Machine-learning estimates, not calculations

polar orthorhombic HfO2, Mg on the Hf sublattice as a nearest neighbour of Sn substituting for Hf; ML-predicted HSE06; pair binding energy (Mg_Hf(-2) + Sn_Hf(-2) → Mg_Hf–Sn_Hf(-4)) -0.31 eV